Ba2TaN3 in C2/c | ML-DFT (r2SCAN) | average linear thermal expansivity at room temperature 10.3 10⁻⁶/K
Cu3Nb2Os4 in I41/amd | ML-r²SCAN, quasi-harmonic to first order | mean linear thermal expansion coefficient at room temperature from r2SCAN 7.3 10⁻⁶/K
SnTa<sub>2</sub> in P-31m | ML-DFT (r2SCAN) | average linear thermal expansivity at room temperature 7.1 10⁻⁶/K
Y<sub>2</sub>Se<sub>2</sub>S in C2/m | ML-DFT (r2SCAN) | average linear thermal expansivity at room temperature 10.6 10⁻⁶/K
RuCoPS in Pmn2<sub>1</sub> | ML-r²SCAN, quasi-harmonic to first order | mean linear thermal expansion coefficient at room temperature from r2SCAN 7.7 10⁻⁶/K
Bi<sub>3</sub>CuTe<sub>5</sub>AsSe in Cm | ML-r²SCAN, quasi-harmonic to first order | mean linear thermal expansion coefficient at room temperature from r2SCAN 17.6 10⁻⁶/K
Ca3MoO6 in R3 | ML-r²SCAN, quasi-harmonic to first order | mean linear thermal expansion coefficient at room temperature from r2SCAN 9.0 10⁻⁶/K
RuSr<sub>2</sub>IO<sub>6</sub> in P2<sub>1</sub>/c | ML-r²SCAN+U | average linear thermal expansivity at room temperature 10.1 10⁻⁶/K
half-Heusler CdLiSb | ML-DFT (r2SCAN) | average linear thermal expansivity at room temperature 17.5 10⁻⁶/K
VCsSe<sub>2</sub> in P-1 | ML-r²SCAN+rVV10, quasi-harmonic to first order | mean linear thermal expansion coefficient at room temperature from r2SCAN 23.9 10⁻⁶/K
Sc<sub>6</sub>La<sub>17</sub>SbO<sub>36</sub> in Pmm2 | ML-DFT (r2SCAN) | average linear thermal expansivity at room temperature 7.5 10⁻⁶/K
NiTl<sub>2</sub>GeO<sub>4</sub> in P-1 | ML-r²SCAN+U | average linear thermal expansivity at room temperature 18.8 10⁻⁶/K